Surrogate-model predictions

{"formula": "HfSiO4", "sg": "I41/amd", "case": "Y_i^+3, zircon-type", "xc": "surrogate r2SCAN", "energy barrier for diffusion (excluding formation) [eV]": 1.09}